Estimates, from a fitted model

Columns: ML-estimated band gap E_g [electron-volts]; ML-estimated Young modulus [GPa]; ML-estimated formation enthalpy [eV/atom]; ML-estimated total thermal conductivity [W/(m K)]; ML-estimated high-frequency dielectric constant
Ba3S4: 2.6 50 -2.06 1.02 5.0
EuP₂Se₆: 1.9 29 -0.68 1.25 6.3
As₀.₉F₀.₁S: 2.3 21 -0.26 1.21 6.5
SiSeTe: 1.8 21 -0.36 2.87 6.2
CoK₆Se₄: 1.8 23 -1.18 1.12 3.52
PrCaBrO₂: 5.0 90 -3.31 2.43 3.82
MnO₁₀STeV₂: 2.1 90 -1.95 1.79 3.93
Cs₂SnI₅.₁₉Cl₀.₈₁: 1.4 13 -1.15 0.374 4.41
Sr₃Sc₂Cu₂S₁.₃P₀.₇O₅: 2.8 130 -2.69 2.22 5.2
InGdSr₂Se₅: 2.3 58 -1.79 0.83 6.2
Hg₃Te₂ICl: 2.3 24 -0.40 0.271 6.6
GaLa₄SbS₉: 2.3 70 -1.85 0.85 6.6
W₁.₈Mo₀.₂P₂O₉: 1.5 120 -2.25 6.7 3.72
Se₀.₀₂S₀.₉₈C₂O₃: 6.1 9 -0.94 4.08 2.34
LaO₀.₂₅C₀.₇₅I (#129): 1.8 41 -1.59 2.40 5.7
V₄Er₂LiHO₁₄: 3.0 90 -2.71 2.07 3.93